Estimated by a model fitted to DFT

The Fe$_{\mathrm{i}}$-Ag$_{\mathrm{Si}}$ associate in elemental silicon-I was studied in ML-HSE, where its binding energy of the complex (> 0 is attractive) for p-type limit, E$_{F}$ = E$_{v}$ equals 0.71 eV.
The Be$_{\mathrm{i}}$-S$_{\mathrm{C}}$ associate in 4H-carborundum was studied in estimated HSE, where its binding energy of the complex (> 0 is attractive) for p-type limit, E$_{F}$ = E$_{v}$ equals -1.9 eV.
The N$_{\mathrm{i}}$-N$_{\mathrm{O}}$ associate in monoclinic hafnium dioxide was studied in surrogate HSE (remark: shallow levels aren't counted), where its transition level ε(+4/+2) measured from the VBM equals 1.02 eV.
The Cl$_{\mathrm{i}}$-Ni$_{\mathrm{Ga}}$ associate in wurtzite gallium(III) nitride was studied in estimated HSE, where its binding energy of the complex (> 0 is attractive) for Ni$_{\mathrm{Ga}}$′ + Cl$_{\mathrm{i}}^{×}$ → (Ni$_{\mathrm{Ga}}$-Cl$_{\mathrm{i}}$)′ equals 0.78 eV.